Sr2CoTeO6 [Fm-3m] | ML-r2SCAN | effective mass of holes 2.54 m_0
Al(TeO3)F [P2_1/m] | ML-r2SCAN | effective mass of holes 1.75 m_0
BaLa2Y2O7 [P-1] | ML-r2SCAN | effective mass of holes 3.9 m_0
Ra(OH)2·3H2O [Pnma] | ML-r2SCAN+rVV10 | effective mass of holes 10.1 m_0
Sr2UN3 [Cmme] | ML-r2SCAN | effective mass of holes 3.4 m_0
Li2SnTe2S [Cmc21] | ML-r2SCAN+rVV10 | effective mass of holes 0.96 m_0
LaGe6Bi2At3O18 [P-1] | ML-r2SCAN | effective mass of holes 3.7 m_0
Na2FeO3 [P-1] | ML-r2SCAN+U | effective mass of holes 8.7 m_0
MgCuAlF7 [C2] | ML-r2SCAN+U | effective mass of holes 25.9 m_0
RbInAsH [P3m1] | ML-r2SCAN+rVV10 | effective mass of holes 0.58 m_0
CsMg4SbTe3 [R3m] | ML-r2SCAN | effective mass of holes 0.88 m_0
Na2SiTe2S [Cmc2_1] | ML-r2SCAN+rVV10 | effective mass of holes 1.20 m_0